Machine-learning estimates, not calculations

| compound | symmetry | case | theory | result |
|---|---|---|---|---|
| ordered Hf0.5Zr0.5O2 | Pc, No. 7 | substitutional In impurity at the Zr site neighboring interstitial F, ordered mixed crystal | estimated HSE06 | pair binding energy (isolated defects minus complex) for E_F at midgap 0.05 eV |
| zinc-blende ZnS | - | substitutional Be impurity at the Zn site neighboring interstitial Co | surrogate HSE06 | pair binding energy (isolated defects minus complex) for (Be_{Zn}-Co_{i})^{+2} from Be_{Zn}^{0} + Co_{i}^{+2} 0.35 eV |
| baddeleyite (zirconium(IV) oxide) | - | substitutional Al impurity at the Zr site neighboring a substitutional Si impurity at the O site | surrogate HSE06 | pair binding energy (isolated defects minus complex) for neutral defects 3.86 eV |
| indium gallium zinc oxide | P2/m, No. 10 | substitutional Ge impurity at the Zn site neighboring a substitutional Hf impurity at the Ga site, ordered mixed crystal | surrogate HSE06 | pair binding energy (isolated defects minus complex) for (Ge_{Zn}-Hf_{Ga})^{+3} from Ge_{Zn}^{+2} + Hf_{Ga}^{+1} -0.52 eV |
| CaF2 | Fm-3m | Cl on F's site next to Sc on Ca's site | surrogate HSE06 | pair binding energy (isolated defects minus complex) for neutral defects 0.55 eV |
| monoclinic hafnium(IV) oxide | - | substitutional Y impurity at the Hf site neighboring interstitial K | ML-estimated HSE06 | pair binding energy (isolated defects minus complex) for (Y_{Hf}-K_{i})^{+1} from Y_{Hf}^{0} + K_{i}^{+1} 0.18 eV |
| 2H-WS2 | P63/mmc | Hf on W's site next to Nb on W's site | ML-predicted HSE06 | pair binding energy (isolated defects minus complex) for E_F at the CBM -1.11 eV |
| α-quartz silicon(IV) oxide | P3221, No. 154 | substitutional Ba impurity at the Si site neighboring interstitial F | surrogate HSE06 | pair binding energy (isolated defects minus complex) for E_F at midgap 0 eV |
| zinc-blende ZnTe | - | substitutional Si impurity at the Zn site neighboring interstitial Cu | surrogate HSE06 | pair binding energy (isolated defects minus complex) for (Si_{Zn}-Cu_{i})^{+3} from Si_{Zn}^{+2} + Cu_{i}^{+1} -0.53 eV |
| wurtzite aluminium nitride | P63mc, No. 186 | substitutional Si impurity at the Al site neighboring interstitial Ni | ML-HSE06 | pair binding energy (isolated defects minus complex) for E_F at the VBM -1.37 eV |
| corundum (aluminum(III) oxide) | - | substitutional As impurity at the Al site neighboring a substitutional As impurity at the Al site | ML-HSE06 | pair binding energy (isolated defects minus complex) for neutral defects 0.43 eV |
| 2H-moly disulfide | P63/mmc, No. 194 | interstitial Fe neighboring interstitial N | surrogate HSE06 | pair binding energy (isolated defects minus complex) for (Fe_{i}-N_{i})^{+1} from Fe_{i}^{+1} + N_{i}^{0} 1.35 eV |
| wurtzite gallium mononitride | - | substitutional In impurity at the Ga site neighboring a substitutional Sr impurity at the Ga site | ML-estimated HSE06 | pair binding energy (isolated defects minus complex) for (In_{Ga}-Sr_{Ga})^{0} from In_{Ga}^{0} + Sr_{Ga}^{0} -0.02 eV |
| B1 magnesium monoxide | - | substitutional Al impurity at the Mg site neighboring a substitutional C impurity at the O site | estimated HSE06 | pair binding energy (isolated defects minus complex) for neutral defects 4.14 eV |
| zinc-blende Si0.5Ge0.5 | F-43m, No. 216 | substitutional Au impurity at the Si site neighboring interstitial vanadium, ordered mixed crystal | ML-HSE06 | pair binding energy (isolated defects minus complex) for (Au_{Si}-vanadium_{i})^{0} from Au_{Si}^{-1} + vanadium_{i}^{+1} 1.38 eV |
| β-trisilicon tetranitride | - | substitutional In impurity at the Si site neighboring a substitutional Ti impurity at the Si site | ML-predicted HSE06 | pair binding energy (isolated defects minus complex) for (In_{Si}-Ti_{Si})^{-2} from In_{Si}^{-1} + Ti_{Si}^{-1} -0.61 eV |